Machine-learning estimates, not calculations

We ran surrogate r2SCAN+rVV10 on a film of Al(100) (Fm3̄m) on Hf(0001) (P6₃/mmc) and found that its W_sep is 3.69 J/m2. When Pd(001) on CaWO4(112) (scheelite structure) is calculated with surrogate r2SCAN+rVV10 (remark: this method failed a lab check: a work of adhesion's change between two substrates), the W_sep is 0.87 J/m2. When a film of V₃B₂(201) (P4/mbm) on SrNbO₃(100) (Pnma) is calculated with surrogate r2SCAN+rVV10, the W_sep is 3 J/m2. When a film of PtTe(0001) (R3̄m) on FePt(001) (P4/mmm) is calculated with surrogate r2SCAN+rVV10, the W_sep is 2.16 J/m2.